# ML estimates for materials that may not exist (not calculations)

[ML-r²SCAN] Ag2Sb5Se6S6 [C2/m]: bulk modulus = 30.2 GPa
[ML-r²SCAN] amorphous SiO2/HfO2 stack with an oxide layer whose cations are 50% aluminum and 50% vanadium (remark: a learned potential made the glass; this method failed a lab check; the HfO2 is largely crystalline): threshold shift = 0.029 V
[ML-r²SCAN] Sr3AgBRh2N2 [P4/mmm]: bulk modulus = 91 GPa
[ML-r2SCAN with HSE06 band edges] monoclinic perovskite BiScO3, H interstitial defect (H_i), optimal growth conditions for forming the defect (remark: further charges may be stable): formation energy with Fermi level in mid gap = 0.37 eV
[ML-r²SCAN] amorphous tantalum silicon titanium aluminum oxide (Si/(Ta+Si+Ti+Al) = 0.24, Ti/(Ta+Si+Ti+Al) = 0.07, Al/(Ta+Si+Ti+Al) = 0.06) (remark: a learned potential made the glass): formation energy = -2.93 eV/atom
[ML-r2SCAN+U and HSE06] GdFe(AsO4)2 [I-4m2]: static dielectric constant = 18.5
[ML-HSE06 + SOC] GaAs0.125Sb0.875/AlAs0.125P0.875 on GaAs(001) (remark: this method failed a lab check): electron barrier from the first layer into the second = -0.43 eV
[ML-r²SCAN] ScGa3N4 [Pmc2_1]: electron effective mass = 0.258 m_e
[ML-r²SCAN] CaIn7 [Fm-3m], (111) surface: surface energy = 0.43 J/m2
[ML-r2SCAN+rVV10] amorphous Bi57Te43 oxide (remark: a learned potential made the glass): density = 7.29 g/cm³
[ML-r2SCAN+rVV10] KAcCo2I2Br6 [P-1], (01-1) surface plane: surface energy = 0.18 J/m2
[ML-r²SCAN] Mg in Ag at 550 K: free energy of segregation to grain boundaries = -0.14 eV
[ML-r²SCAN] Ca2As3 [Fdd2], As and Ca on each other's sites, charge: 0: energy to exchange two nearby atoms = 2.81 eV
[ML-HSEsol] CaSn3Se4 [R3m]: static dielectric constant = 72
[ML-r²SCAN] V2AlC/BP(001) metal-semiconductor junction: interface energy = 1.05 J/m²
[ML-r2SCAN+rVV10] AgMg(110) coating on monoclinic tungsten trioxide-structured WO3(010) (remark: this method failed a lab check): work of separation = 1.50 J/m²